Surrogate-model predictions

With surrogate r2SCAN+rVV10, we obtain for the W(100) (Pm-3n)/NaInS2(10-14) (R-3m) interface (remark: this method failed a lab check: work of separation) a work of separation of 1.96 J/m².
Calculations on P42/mnm SnO2(100) on Fm-3m CaO(100) with surrogate r2SCAN+rVV10 yield a work of separation of 0.63 J/m².
Calculations on the NbAs(101) (I4_1md)/AcH2(111) (Fm-3m) interface with surrogate r2SCAN+rVV10 yield a work of separation of 2.1 J/m².
Calculations on Fm-3m Co2MnSi(211) on P63/mmc NiAs(10-10) with surrogate r2SCAN+rVV10 yield a work of separation of 2.48 J/m².